Values estimated by a neural network for possibly hypothetical materials

When P63/mmc Ti2AlC (0001) on top of Ibam SiSe2 (010) is calculated with ML-r2SCAN+rVV10 with HSE06 band edges (remark: this method failed a lab check), the electron barrier is 1.36 eV.

When P6/mmm SrAg5 (11-21) on top of P21/c Bi2O3 (010) is calculated with ML-r2SCAN+rVV10 with HSE06 band edges (remark: this method failed a lab check), the electron barrier is 0.69 eV.

We ran ML-r2SCAN+rVV10 with HSE06 band edges on P21/c MoO2 (10-1) on top of I4/mmm Sr2TiO4 (001) (remark: this method failed a lab check) and found that its electron barrier is 2.86 eV.

When Im-3m Ta (110) on top of Fm-3m Na2Te (111) is calculated with ML-r2SCAN+rVV10 with HSE06 band edges (remark: this method failed a lab check), the electron barrier is 0.13 eV.

When P63/mmc Ta2AlC (0001) on top of I-42m Cu2WS4 (001) is calculated with ML-r2SCAN+rVV10 with HSE06 band edges (remark: this method failed a lab check), the electron barrier is 0.84 eV.

When P6/mmm YB2 (11-20) on top of Fm-3m CsH (100) is calculated with ML-r2SCAN+rVV10 with HSE06 band edges (remark: this method failed a lab check), the electron barrier is 0.33 eV.

When Pnnm NiSb2 (101) on top of P63/mmc BN (0001) is calculated with ML-r2SCAN+rVV10 with HSE06 band edges (remark: this method failed a lab check), the electron barrier is 3.24 eV.

We ran ML-r2SCAN+rVV10 with HSE06 band edges on P63/mmc V2AlC (0001) on top of Pnma Sr3SiO (100) (remark: this method failed a lab check) and found that its electron barrier is 0.76 eV.

We ran ML-r2SCAN+rVV10 with HSE06 band edges on P213 CoSi(100) on P-4m2 InGaSb2(112) [zincblende (110)] (remark: this method failed a lab check) and found that its electron barrier is 0.02 eV.

We ran ML-r2SCAN+rVV10 with HSE06 band edges on P6/mmm LaCu2(10-11) on Fdd2 Ag2O3(010) (remark: this method failed a lab check) and found that its electron barrier is 0.19 eV.

When Fd-3m LiZn (111) on top of F-43m ScPtSb (110) is calculated with ML-r2SCAN+rVV10 with HSE06 band edges (remark: this method failed a lab check), the electron barrier is 0.92 eV.

We ran ML-r2SCAN+rVV10 with HSE06 band edges on Fm-3m Au (110) on top of P63/mmc MnTe (10-12) (remark: this method failed a lab check) and found that its electron barrier is 0.81 eV.